# Neural-network predictions (not calculations)

ML-r2SCAN+rVV10 with HSE06 band edges gives the monoclinic Ba2TiO4(010)/TiO2(101) [P42/mnm] heterojunction a valence offset (film less substrate) of 0.0 eV.
ML-r2SCAN gives Ti2Fe3Co3Rh8 (Amm2) a plasma frequency of 3.6 eV.
ML-r2SCAN+U gives a V_Ni^0 center in Sr2ZnFe4Ni4P4O24 (P1) (nickel-rich environment) a formation energy of 3.6 eV.
ML-r2SCAN predicts that La3Y3Fe14Ag4 (R-3m) has a shear modulus of 34 GPa.